These calculated values have been blurred a little, so none is exact.

At the approximate HSE06 + SOC level, the hole barrier from the first layer into the second for InAs/Al0.125Ga0.875As0.3125Sb0.6875 on InAs(110) is -0.67 eV.
Here the hole barrier from the first layer into the second for an In<sub>0.6875</sub>Ga<sub>0.3125</sub>As<sub>0.75</sub>Sb<sub>0.25</sub>/In<sub>0.9375</sub>Al<sub>0.0625</sub>As<sub>0.6875</sub>Sb<sub>0.3125</sub> heterostructure on GaSb(001) is given by approximate HSE06 + SOC as about -0.1 eV.
Using approximate HSE06 + SOC, we find that the hole barrier from the first layer into the second for an In<sub>x</sub>Al<sub>1−x</sub>P (x = 0.875)/In<sub>x</sub>Al<sub>1−x</sub>As (x = 0.3125) heterostructure on In<sub>0.375</sub>Ga<sub>0.625</sub>As(001) is about -0.35 eV.
According to approximate HSE06 + SOC, the hole barrier from the first layer into the second for an Al<sub>0.3125</sub>Ga<sub>0.6875</sub>As<sub>0.9375</sub>Sb<sub>0.0625</sub>/Hg<sub>0.4375</sub>Zn<sub>0.5</sub>Mg<sub>0.0625</sub>S<sub>0.875</sub>Te<sub>0.125</sub> heterostructure on GaAs(110) equals 0.57 eV.
The value we adopt for the approximate HSE06 + SOC hole barrier from the first layer into the second of an In<sub>0.0625</sub>Al<sub>0.3125</sub>Ga<sub>0.625</sub>P/GaP heterostructure on GaP(001) is -0.2 eV.
The entry for an Al<sub>x</sub>Ga<sub>1−x</sub>As (x = 0.8125)/AlAs heterostructure on Al<sub>0.4375</sub>Ga<sub>0.5625</sub>As(001) records the approximate HSE06 + SOC hole barrier from the first layer into the second as about 0.04 eV.
For the hole barrier from the first layer into the second of a BiInO<sub>3</sub>/LaSc<sub>x</sub>Lu<sub>1−x</sub>O<sub>3</sub> (x = 0.5) heterostructure on BiInO<sub>3</sub>(001), approximate dielectric-dependent hybrid + SOC yields 0.8 eV.
If approximate HSE06 + SOC is used for a Zn<sub>0.125</sub>Mg<sub>0.875</sub>S<sub>0.75</sub>Te<sub>0.25</sub>/CdS heterostructure on InP(001), the resulting hole barrier from the first layer into the second is 0.24 eV.
In the case of AlAs0.875Sb0.125/Si0.03125Ge0.96875 on Ge(110), the hole barrier from the first layer into the second from approximate HSE06 + SOC is about -0.88 eV.
When an In<sub>0.5625</sub>Al<sub>0.4375</sub>As<sub>0.9375</sub>Sb<sub>0.0625</sub>/In<sub>0.25</sub>Al<sub>0.75</sub>As<sub>0.625</sub>Sb<sub>0.375</sub> heterostructure on InP(001) is treated with approximate HSE06 + SOC, the hole barrier from the first layer into the second is about -0.2 eV.
At the approximate HSE06 + SOC level, the hole barrier from the first layer into the second for a Si<sub>1−x</sub>Ge<sub>x</sub> (x = 0.9375)/Si<sub>1−x</sub>Ge<sub>x</sub> (x = 0.375) heterostructure on Si<sub>0.25</sub>Ge<sub>0.75</sub>(001) is 0.23 eV.
The entry for Zn0.8125Mg0.1875S0.125Se0.875/In0.75Al0.25P on GaAs(110) records the approximate HSE06 + SOC hole barrier from the first layer into the second as about -0.76 eV.
For a system consisting of In0.375Ga0.625P/In0.625Al0.375P on In0.4375Al0.5625P(001), the approximate HSE06 + SOC hole barrier from the first layer into the second is 0.13 eV.
Approximate dielectric-dependent hybrid + SOC predicts the hole barrier from the first layer into the second for a β-Ga<sub>2</sub>O<sub>3</sub>/β-Al<sub>x</sub>In<sub>1−x</sub>GaO<sub>3</sub> (x = 0.75) heterostructure on β-Ga<sub>2</sub>O<sub>3</sub>(001) (remark: this method failed a lab check: barrier for holes) to be -0.14 eV.
